A fitted model's guesses for materials that may not exist

formula, space group, system, method, remark, result
amorphous In0.6Zr0.4O1.03N0.44 on 4H-SiC, -, -, ML-r2SCAN with hybrid band edges, a learned potential made the glass; this method failed a lab check, conduction band offset of In₀.₆Zr₀.₄O₁.₀₃N₀.₄₄ with respect to 4H-SiC -1.64 eV
amorphous Si₄₁Te₄₂S₁₇, -, -, ML-r2SCAN with HSE06's shift, a learned potential made the glass; this method failed a lab check, estimated optical band gap Eg from the Tauc plot 1.44 eV
"amorphous alumina with an yttrium overlayer, interfacial oxygen 4.5 nm⁻²", -, -, ML-DFT-r2SCAN, a learned potential made the glass, unrelaxed Wad 3.74 J m⁻²
Ta₂Se contact to bismuth telluride monolayer, -, -, ML-r2SCAN+rVV10, -, work per unit area to rigidly separate the interface 0.30 J m⁻²
cubic magnesium aluminate (110)/δ-Ni₂Si (001), -, -, ML-r2SCAN+rVV10, this method failed a lab check, work of separation W_sep 1.79 J m⁻²
hexagonal potassium phosphide (0001) grown on X₁-La₂SiO₅ (010), -, -, ML-r2SCAN+rVV10 with HSE06 band edges, -, valence band offset of K₃P with respect to La₂SiO₅ 3.79 eV
Eu₃Zn₂Sb₃O₁₄, R3̄m, -, ML-DFT-r2SCAN, -, mh* 4.6 m₀
Co₂₁WAl₁₇Te₂, R3m, -, ML-DFT-r2SCAN, -, estimated Eg 0.00 eV
interface between Ni₂In and InAlAs₂ (110), -, -, ML-DFT-r2SCAN, -, interface energy 0.38 J m⁻²
rhombohedral RbPrSe₂ (101̄1) grown on cuprite cuprous oxide (110), -, -, ML-r2SCAN+rVV10 with HSE06 band edges, 4f levels left out, valence band offset of RbPrSe₂ with respect to Cu₂O -0.72 eV
GePt₂O₆, C2/c, Ge_Pt defect, ML-DFT-HSE06, further charges may be stable, trap level Et − Ev (-1/0) 2.56 eV
Sr₂SnHfN₂, P6₃/mmc, -, ML-DFT-PBEsol, -, ΔHf -1.12 eV per atom
GaF, Fm3̄m, "Cl_F defect, in the growth environment that most promotes this defect", ML-r2SCAN with HSE06 band edges, further charges may be stable, formation energy (EF = Eg/2) 0.68 eV
Sr₂CrO₄, I4/mmm, -, ML-r2SCAN+U and HSE06, -, εs 26.2
interface between Fe₃Sn and germanium (100), -, -, ML-DFT-r2SCAN, -, interface energy 1.81 J m⁻²
Lu₂FeIn₃ (213̄1) surface, R3̄m, -, ML-DFT-r2SCAN, -, electron work function 3.80 eV
KNaAuBi (121) surface, Pmmn, -, ML-r2SCAN+rVV10, -, ionization potential (IP) 3.19 eV
BaCaTe₄, P4/nbm, I_Te defect, ML-DFT-HSE06, further charges may be stable, trap level Et − Ev (0/+1) 0.07 eV
K7P3At2O10, Cmcm, K vacancy, ML-DFT-HSE06, further charges may be stable, trap level Et − Ev (0/+1) 0.02 eV
Sr₄TiMo₃O₁₂, P1, "V_O⁰ defect, in the oxygen-rich limit", ML-r2SCAN+U, -, ΔEf 5.13 eV
Al₄AsP₃, P4̄3m, "V_Al⁰ defect, in the aluminum-rich limit", ML-DFT-r2SCAN, -, ΔEf 5.31 eV
La0.5Bi0.5Ga0.5Y0.5O3/Sr0.5Ca0.5HfO3 on SrTiO3(001), -, -, an ML model of a dielectric-dependent hybrid + spin-orbit coupling, this method failed a lab check, valence band offset of La₀.₅Bi₀.₅Ga₀.₅Y₀.₅O₃ with respect to Sr₀.₅Ca₀.₅HfO₃ 1.21 eV
YAuSnSeS2, Cmcm, "neutral S vacancy, S-rich", ML-r2SCAN+rVV10, -, ΔEf 2.10 eV
Au2ScGaTe2Se2, C2, Sc vacancy, ML-r2SCAN+rVV10 with HSE06 band edges, further charges may be stable, trap level Et − Ev (-1/0) 0.27 eV
Zr₁₅C₁₆, Im3̄m, -, ML-DFT-r2SCAN, -, estimated Eg 0.00 eV
Hf₃CuNi₂Al₃, P6̄2m, -, ML-DFT-r2SCAN, -, plasma frequency 3.07 eV
Cs₂KNpF₆, R3̄m, -, ML-r2SCAN+U, -, estimated Eg 1.90 eV
ZrRh3 on α-Ga2O3(0001), -, -, ML-r2SCAN with HSE06 band edges, this method failed a lab check, n-type barrier height 0.53 eV
ScIn₃P₄, P6₃mc, -, ML-r2SCAN+rVV10, -, me* 1.01 m₀
interface between Zr₂Pd and SiGe (110), -, -, ML-r2SCAN with HSE06 band edges, this method failed a lab check, n-type barrier height 0.55 eV
WFe2Pt, I-4m2, (112) surface, ML-r2SCAN+rVV10, -, E_surf 2.75 J m⁻²
Ga₂Cr₃O₁₂, R3̄, "Mg_Ga defect, in the growth environment that most promotes this defect", ML-r2SCAN with HSE06 band edges, further charges may be stable, formation energy (EF = Eg/2) 1.06 eV